Estimated by a model fitted to DFT

Compound & Functional & Remark & Work of separation [J/m²] \\
\hline
R-3m Pt2Te3(0001) on F-43m GaP(111)A & ML-r2SCAN+rVV10 & this method failed a lab check: work of separation & 0.5 \\
sodium yttrium sulfide (0001) on top of thorium oxysulfide (001) & ML-r2SCAN+rVV10 & - & 0.3 \\
dinickel silicide (101) on top of diplatinum silicide (112) & ML-r2SCAN+rVV10 & - & 3.25 \\
hafnium trisulfide (001) on top of lead sulfide (110) & ML-r2SCAN+rVV10 & - & 0.33 \\
R-3m Bi(01-15) on Fm-3m TiC(100) & ML-r2SCAN+rVV10 & - & 0.9 \\
P63/mmc La(0001) on Pm-3m YbPd(110) & ML-r2SCAN+rVV10 & - & 1.99 \\
titanium nitride (100) on top of Pd$_{3}$Te$_{2}$ (010) & ML-r2SCAN+rVV10 & - & 1.47 \\
ditantalum nitride (10-10) on top of lanthanum niobate (110) & ML-r2SCAN+rVV10 & this method failed a lab check: work of separation & 1.69 \\
hexagonal cadmium sulfide (11-20) on top of ThNiSn (110) & ML-r2SCAN+rVV10 & - & 1.59 \\
Nb$_{3}$Si$_{2}$ (100) on top of niobium digermanide (10-10) & ML-r2SCAN+rVV10 & - & 3.73 \\
Fm-3m BaTe(100) on Pnma Ba3GeO(010) & ML-r2SCAN+rVV10 & - & 0.6 \\
Im-3m Nb(111) on P-3m1 SrMg2N2(0001) & ML-r2SCAN+rVV10 & this method failed a lab check: work of separation & 2.19 \\
antimony (0001)/ruthenium dioxide (110) & ML-r2SCAN+rVV10 & this method has passed no lab check, and failed one on pairs that react & 1.03 \\
platinum manganese (110) on top of cubic lanthanum aluminate (110) & ML-r2SCAN+rVV10 & this method failed a lab check: work of separation & 1.61 \\
barium (110)/sodium fluoride (110) & ML-r2SCAN+rVV10 & this method failed a lab check: a work of adhesion's change between two substrates & 0.54 \\
cesium hexachloroplatinate (110) on top of rhombohedral indium monoselenide (0001) & ML-r2SCAN+rVV10 & - & 0.16 \\
chromium (110)/zinc gallate (001) & ML-r2SCAN+rVV10 & this method failed a lab check: a work of adhesion's change between two substrates & 1.9 \\
hafnium (10-11) on top of terbium (10-11) & ML-r2SCAN+rVV10 & - & 2.7 \\
osmium (10-10) on top of hexagonal gallium nitride (10-10) & ML-r2SCAN+rVV10 & this method failed a lab check: work of separation & 2.88 \\
chromium (111) on top of Nb$_{3}$Au (111) & ML-r2SCAN+rVV10 & - & 4.26 \\
tantalum oxynitride (100) on top of boron arsenide (110) & ML-r2SCAN+rVV10 & - & 1.85 \\
tantalum (110)/zirconium carbide (110) & ML-r2SCAN+rVV10 & this method has passed no lab check, and failed one on pairs that react & 4.87 \\
Ba(110) on Ta2B(101) (CuAl2 structure) & ML-r2SCAN+rVV10 & this method has passed no lab check, and failed one on pairs that react & 1.93 \\
magnesium diboride (10-11) on top of platinum (100) & ML-r2SCAN+rVV10 & - & 4.51 \\
Nb$_{3}$Te$_{4}$ (10-10) on top of tellurium trioxide (01-12) & ML-r2SCAN+rVV10 & this method failed a lab check: work of separation & 3.38 \\
iridium oxide (110) on top of tantalum iridium telluride (001) & ML-r2SCAN+rVV10 & - & 0.83 \\
ZrMo$_{2}$ (111) on top of MgPd (100) & ML-r2SCAN+rVV10 & - & 4.13 \\
gallium antimonide (110) on top of iron trigallide (101) & ML-r2SCAN+rVV10 & - & 1.73 \\
I-4 Cu2ZnGeTe4(100) on P63mc InN(11-20) & ML-r2SCAN+rVV10 & - & 1.04 \\
Fm-3m Ni(110) on I4/mcm KInTe2(100) & ML-r2SCAN+rVV10 & this method failed a lab check: work of separation & 1.74 \\
potassium (110)/nickel disilicide (111) & ML-r2SCAN+rVV10 & this method has passed no lab check, and failed one on pairs that react & 1.16 \\
Y$_{3}$Ge$_{4}$ (001) on top of zirconium pentatelluride (010) & ML-r2SCAN+rVV10 & - & 0.94 \\